ML-HSE06 with spin–orbit coupling gives Ge/ZnSe0.8125Te0.1875 on GaAs(001) (remark: this method failed a lab check) a valence-band edge of Ge above that of ZnSe0.8125Te0.1875 of 1.1 eV.

ML-HSE06 with spin–orbit coupling gives the interface of GaAs0.25Sb0.75 with In0.0625Al0.875Ga0.0625As on InAs0.5P0.5(001) (remark: this method failed a lab check) a valence-band edge of GaAs0.25Sb0.75 above that of In0.0625Al0.875Ga0.0625As of 0.8 eV.

ML-HSE06 with spin–orbit coupling predicts that Zn0.25Mg0.75S/Al0.25Ga0.75As0.375P0.625 on ZnSe0.9375Te0.0625(110) (remark: this method failed a lab check) has a valence-band edge of Zn0.25Mg0.75S above that of Al0.25Ga0.75As0.375P0.625 of -2.0 eV.

ML-HSE06 with spin–orbit coupling gives the interface of In0.5625Al0.3125Ga0.125Sb with In0.375Al0.625Sb on In0.5625Ga0.4375Sb(001) (remark: this method failed a lab check) a valence-band edge of In0.5625Al0.3125Ga0.125Sb above that of In0.375Al0.625Sb of 0.1 eV.

ML-HSE06 with spin–orbit coupling predicts that the interface of In0.0625Ga0.9375As0.6875Sb0.3125 with In0.1875Al0.8125As on InP(001) (remark: this method failed a lab check) has a valence-band edge of In0.0625Ga0.9375As0.6875Sb0.3125 above that of In0.1875Al0.8125As of 0.7 eV.

ML-HSE06 with spin–orbit coupling gives ZnS0.125Se0.875/Si0.59375Ge0.40625 on Ge(001) (remark: this method failed a lab check) a valence-band edge of ZnS0.125Se0.875 above that of Si0.59375Ge0.40625 of -1.1 eV.

ML-HSE06 with spin–orbit coupling predicts that the interface of GaSb with GaAs0.125Sb0.875 on GaSb(110) (remark: this method failed a lab check) has a valence-band edge of GaSb above that of GaAs0.125Sb0.875 of 0.0 eV.

ML-HSE06 with spin–orbit coupling predicts that the interface of Al0.375Ga0.625P with GaP on AlP(001) (remark: this method failed a lab check) has a valence-band edge of Al0.375Ga0.625P above that of GaP of -0.2 eV.

ML-HSE06 with spin–orbit coupling gives GaAs0.5625Sb0.4375/Al0.625Ga0.375As0.5Sb0.5 on InAs0.25P0.75(001) (remark: this method failed a lab check) a valence-band edge of GaAs0.5625Sb0.4375 above that of Al0.625Ga0.375As0.5Sb0.5 of 0.3 eV.

ML-HSE06 with spin–orbit coupling predicts that GaP/Al0.6875Ga0.3125As on GaAs(001) (remark: this method failed a lab check) has a valence-band edge of GaP above that of Al0.6875Ga0.3125As of 0.1 eV.

ML-HSE06 with spin–orbit coupling predicts that GaSb/MgSe on GaSb(001) (remark: this method failed a lab check) has a valence-band edge of GaSb above that of MgSe of 2.3 eV.

ML-HSE06 with spin–orbit coupling gives the interface of GaSb with In0.125Ga0.875As0.25Sb0.75 on InP(001) (remark: this method failed a lab check) a valence-band edge of GaSb above that of In0.125Ga0.875As0.25Sb0.75 of 0.2 eV.